A fitted model's guesses for possibly hypothetical materials (not calculations)

With ML-r²SCAN, we obtain for MoPdAu (No. 107) a ħω of the lowest plasmon of 12.1 eV.
Calculations on CaCu$_{9}$Al$_{4}$ (No. 140) with ML-r²SCAN yield a longitudinal sound velocity v$_{L}$ of 5.30 km/s.
Calculations on Ca$_{2}$Ru$_{3}$AgAl$_{4}$ (No. 115) with ML-r²SCAN (remark: probably metallic, and in good metals electrons carry most of the heat) yield a κ$_{ph}$,min of 0.806 W/mK.
Calculations on Al$_{2}$MoO$_{5}$ (No. 58) with ML-HSE06 yield a reflectivity below the band gap of 0.111.
With ML-r²SCAN, we obtain for the (011) surface of La2SnO5 (Pnma) an isotropic part of the surface stress tensor (positive for tension) of 0.86 N/m.
Calculations on BaSrAg2Ge4Au2 (R3m) with ML-r²SCAN yield a Fermi velocity v$_{F}$ (rms) of 6.53 ×10⁵ m/s.
With ML-r²SCAN+rVV10, we obtain for K$_{3}$In$_{2}$I$_{5}$ (No. 12) (absolute temperature 300 K) a C$_{V}$ of 0.96 MJ/(m³ K).
With ML-r²SCAN+U shifted to the HSE06 gap, we obtain for Ba$_{2}$WF$_{8}$ (No. 12) a Δn at 589 nm of 0.043.
Calculations on La$_{3}$NbBi$_{4}$ (No. 123) with ML-r²SCAN yield a 13 component of the elastic stiffness tensor in Voigt notation of 34 GPa.
With ML-r²SCAN+rVV10, we obtain for La$_{2}$PdS$_{5}$ (No. 139) an absorptive part of the interband relative permittivity at 0.75 eV of 7.5.
With ML-r²SCAN+rVV10, we obtain for Tl(0001) on a Ru-terminated RuSi(111) substrate (remark: this method failed a lab check) a contact angle θ of 0 deg.
Calculations on Zr$_{2}$Nb$_{2}$Ag (No. 139) with ML-r²SCAN yield a worst-axis ρ$_{0λ}$ of 15.4 ×10⁻¹⁶ Ω m².
Calculations on CsLaMo$_{2}$O$_{8}$ (No. 164) with ML-r²SCAN + spin-orbit coupling yield a k-linear spin-splitting coefficient of the valence band of 0.0000 eV Å.
With ML-r²SCAN, we obtain for La3Mg7Cd7Cu3Si14Sb32 (I-4) an abs(d$_{h}$) of 0.14 pC/N.
Calculations on Sr$_{2}$SiAl (No. 123) with ML-r²SCAN yield a visible transmittance T$_{vis}$ at a film thickness of 10 nm of 34.1 %.
Calculations on AuGa$_{5}$Te$_{8}$ (No. 216) with ML-r²SCAN yield a highest phonon frequency ω$_{max}$ of 210 1/cm.